Estimates, from a fitted model

For each compound: ML-estimated θ_D [K]; ML-estimated coefficient of thermal expansion [10⁻⁶/K]
La2As: 237 12.4
CoTe1.504Se0.376: 275 12.8
Na2Se2Nb2O: 267 16.1
MoPdIn: 282 10.4
Cs2Zn3S4: 226 21.0
Cu3C2: 354 13.1
CsNdSrTe3: 155 19.4
CoPd7: 297 13.2
TaCl: 171 17.3
V2Nb3Ga4: 413 9.3
La7Yb3: 134 12.1
BaCrFeBi2: 166 15.2
FeGeO: 371 13.7
Na2Cu2O3: 370 17.6
Nd2Si5Rh3: 378 10.8
Br4Te: 113 36.0